Rough figures, taken from calculations and perturbed at random

1. rhombohedral AlLaO3, Zn_i diffusion, doubly positive: approximate hybrid DFT (HSE06) three-dimensional migration energy 0.92 eV
2. Y3Al5O12 [Ia-3d], Co migration by the interstitial mechanism, garnet, charge +3, unpaired electrons: 4: approximate DFT (r2SCAN) three-dimensional migration energy 1.13 eV
3. zinc blende ZnTe, O_i diffusion, net charge 0: approximate DFT (r2SCAN) three-dimensional migration energy 0.87 eV
4. zinc blende GaP, Ge_i diffusion, doubly positive: approximate DFT (r2SCAN) three-dimensional migration energy 1.42 eV
5. GeO2 [P42/mnm], Al migration by the interstitial mechanism, rutile, charge +3: approximate DFT (r2SCAN) energy barrier for migration along [0 0 1] 0.71 eV
6. ordered crystalline ZnGaInO4, Hf_i diffusion, net charge +4: approximate DFT (r2SCAN) (remark: In r2SCAN a form with the displaced host atom further from the guest, or the host further rearranged, lies up to 0.9 eV below the lowest compact form) energy barrier for migration along [0 1 0] 1.35 eV
7. zinc blende BN, Br_i diffusion, singly negative: approximate DFT (r2SCAN) three-dimensional migration energy 4.55 eV
8. hexagonal La2O3, Li_i diffusion, singly positive: approximate DFT (r2SCAN) (remark: The lowest form's or the saddle's largest moves, in the smaller cell and then in HSE06, add up to over 0.8 Å, so HSE06's value is less sure) E_mig within the (0 0 1) plane 0.03 eV
9. BAs [F-43m], Fe migration by the vacancy mechanism, zinc-blende, on B's site, paired with a vacancy of B, charge -3, unpaired electrons: 1: approximate DFT (r2SCAN) (remark: If the spin changes on the way, to 3 unpaired electrons, the barrier in r2SCAN could be as low as 2.51 eV; In HSE06 the form with 3 unpaired electrons is 0.38 eV lower, and its own barrier is 2.86 eV; In r2SCAN, in the smaller cell, this record's own spin lies at only 2.30 eV at the highest saddle of the path with 3 unpaired electrons) three-dimensional migration energy 3.01 eV
10. fluorite-type CaF2, Al_i diffusion, triply positive: approximate hybrid DFT (HSE06) (remark: 2 of the search's elastic bands or relaxations gave no result, which could hide a lower path) three-dimensional migration energy 2.13 eV
11. fcc Rh, Si–vacancy pair moving on the Rh sublattice: approximate DFT (r2SCAN) three-dimensional migration energy 0.88 eV
12. zinc blende ZnSe, Si_i diffusion, doubly positive: approximate hybrid DFT (HSE06) three-dimensional migration energy 0.71 eV
13. Al2O3 [C2/m], Ta migration by the interstitial mechanism, θ-phase, charge +5: approximate DFT (r2SCAN) (remark: r2SCAN's barrier changed by +0.77 eV from the smaller supercell to the larger, so it may not be converged in the cell's size; In r2SCAN a form with the displaced host atom further from the guest, or the host further rearranged, lies up to 0.3 eV below the lowest compact form; The r2SCAN search in 240 sites also met a path whose top is at only about 2.1 eV) energy barrier for migration along [0 1 0] 2.29 eV
14. wurtzite AlN, Hf–vacancy pair moving on the Al sublattice, doubly negative: approximate hybrid DFT (HSE06) three-dimensional migration energy 3.3 eV
15. diamond-cubic Ge, Au_i diffusion, singly positive: approximate DFT (r2SCAN) three-dimensional migration energy 0.84 eV
16. polar orthorhombic HfO2, F–vacancy pair moving on the O sublattice, triply positive: approximate DFT (r2SCAN) (remark: The guest and the vacancy have formal charges of one sign, so they may repel, and be kept together only by the definition) energy barrier for migration along [0 0 1] 0.66 eV